formula & functional & remark & ideal work of separation (W_sep) [J/m2] \\
\hline
cubic Sr3SnO(110)/hexagonal Ta3AlC2(0001) interface & ML-r²SCAN+rVV10 & this method failed a lab check & 1.34 \\
P63/mmc TiSe(10-10) on Pnma Sb2Se3(100) & ML-r²SCAN+rVV10 & this method failed a lab check & 0.53 \\
cubic Mg2Sn(111)/face-centered cubic Au(111) interface & ML-r²SCAN+rVV10 & this method failed a lab check & 1.62 \\
monoclinic ZrTe3(001)/tetragonal InGaP2(100) [zincblende (110)] interface & ML-r²SCAN+rVV10 & this method failed a lab check & 0.33 \\
4H SiC(0001)A/cubic VFeSb(110) interface, lattice match 2 & ML-r²SCAN+rVV10 & this method failed a lab check & 3.61 \\
monoclinic Cu2SiSe3(010)/monoclinic HfO2(111) interface & ML-r²SCAN+rVV10 & this method failed a lab check & 1.07 \\
hexagonal Si3N4(0001)/rhombohedral RbYS2(10-14) interface & ML-r²SCAN+rVV10 & this method failed a lab check & 1.43 \\
cubic GeTe(100)/cubic CdSe(111)A interface & ML-r²SCAN+rVV10 & this method failed a lab check & 0.52 \\
rhombohedral perovskite PrAlO3(11-20)/tetragonal TaO2(100) interface & ML-r²SCAN+rVV10 & this method failed a lab check & 2.28 \\
cubic FeNi3(100)/tetragonal HfH2(101) interface & ML-r²SCAN+rVV10 & this method failed a lab check & 3.64 \\
Pm-3m YMg(100) on Pm-3m BaSnO3(110) & ML-r²SCAN+rVV10 & this method failed a lab check & 4.14 \\
C49 ZrSi2(021)/orthorhombic Nb2C(201) interface & ML-r²SCAN+rVV10 & this method failed a lab check & 3.39 \\
MgCu2-type ScNi2(100)/orthorhombic Ag3Sn(100) interface & ML-r²SCAN+rVV10 & this method failed a lab check & 2.78 \\
tetragonal CuGaSe2(110)/cubic ZnAl2O4(110) interface & ML-r²SCAN+rVV10 & this method failed a lab check & 1.08 \\
Fm-3m MgS(100) on Pm-3m Mg3NF3(100) & ML-r²SCAN+rVV10 & this method failed a lab check & 1.13 \\
rhombohedral Ge4As2Te7(0001)/Fe2P-type Pd2Si(0001) interface, lattice match 3 & ML-r²SCAN+rVV10 & this method failed a lab check & 1.23 \\
P63/mmc Hf(0001) on I41/amd GdVO4(110) & ML-r²SCAN+rVV10 & this method failed a lab check & 2.69 \\
Pm-3m CsBr(110) on P42/nmc HfO2(001) & ML-r²SCAN+rVV10 & this method failed a lab check & 0.41 \\
tetragonal SnO2(101)/rhombohedral NaScO2(10-14) interface, lattice match 2 & ML-r²SCAN+rVV10 & this method failed a lab check & 1.36 \\
tetragonal MgF2(101)/sulvanite-type Cu3TaTe4(100) interface & ML-r²SCAN+rVV10 & this method failed a lab check & 0.35 \\
Pnma SrSnO3(010) on Cmcm InCl(111) & ML-r²SCAN+rVV10 & this method failed a lab check & 1.10 \\
rock-salt NbN(100)/rhombohedral BiFeO3(11-20) interface & ML-r²SCAN+rVV10 & this method failed a lab check & 2.35 \\
hexagonal Co(0001)/hexagonal CaAgP(10-10) interface & ML-r²SCAN+rVV10 & this method failed a lab check & 2.56 \\
tetragonal AgYTe2(001)/hexagonal MoTe2(0001) interface & ML-r²SCAN+rVV10 & this method failed a lab check & 0.32 \\